{"compound": "ZrMo2N4", "space_group": "Cmc2_1, #36", "method": "ML-DFT-r2SCAN", "predicted energy band gap [eV]": 0.0}
{"compound": "BiGeTe3", "space_group": "R-3, #148", "method": "ML-vdW-DF-cx", "predicted energy band gap [eV]": 0.2}